amorphous Ta₀.₇Hf₀.₃O₂.₃₅ gate dielectric on 4H-SiC; ML-r²SCAN with hybrid band edges (remark: a learned potential made the glass; this method failed a lab check); CBO (insulator − the semiconductor): 0.45 eV